Surrogate-model predictions

[estimated HSE06] zircon-type HfSiO4, W_Si–I_O center: binding energy (positive if they attract) (I_O(0) + W_Si(0) → I_O–W_Si(0)) = 1.72 eV
[ML-predicted HSE06] C [Fd-3m], N on C's site next to interstitial Cu: binding energy (positive if they attract) (N_C(-1) + Cu_i(0) → N_C–Cu_i(-1)) = 2.59 eV
[ML-estimated HSE06] wurtzite AlN, Sn_Al–Mn_Al center: binding energy (positive if they attract) (Mn_Al(+2) + Sn_Al(+1) → Mn_Al–Sn_Al(+3)) = -1.05 eV
[estimated HSE06] 4H-SiC [P63mc], Zr_Si–Ti_Si center: binding energy (positive if they attract) (between neutral defects) = 0.12 eV
[ML-predicted HSE06] zinc-blende GaP [F-43m], V_P–Be_Ga center: binding energy (positive if they attract) (Be_Ga(-1) + v_P(+1) → Be_Ga–v_P(0)) = 0.83 eV
[surrogate HSE06] c-BN, Ti_B–S_N center: binding energy (positive if they attract) (between neutral defects) = 2 eV
[ML-predicted HSE06] ZB GaAs, Zn_Ga–Cl_As center: binding energy (positive if they attract) (between neutral defects) = 1.73 eV
[ML-HSE06] m-ZrO2, O_i–Al_Zr center: binding energy (positive if they attract) (between neutral defects) = 1.16 eV
[estimated HSE06] diamond cubic Si [Fd-3m], Ni_i–P_Si center: binding energy (positive if they attract) (P_Si(+1) + Ni_i(0) → P_Si–Ni_i(+1)) = -0.08 eV
[ML-predicted HSE06] hexagonal La2O3, C_O–Be_La center: binding energy (positive if they attract) (Be_La(-1) + C_O(-2) → Be_La–C_O(-3)) = 0.49 eV
[ML-estimated HSE06] wurtzite GaN [P63mc], O_i–C_Ga center: binding energy (positive if they attract) (C_Ga(+1) + O_i(+1) → C_Ga–O_i(+2)) = 1.3 eV
[ML-HSE06] wurtzite ZnO [P63mc], Zn_i–Li_Zn center: binding energy (positive if they attract) (Li_Zn(-1) + Zn_i(+2) → Li_Zn–Zn_i(+1)) = 2.31 eV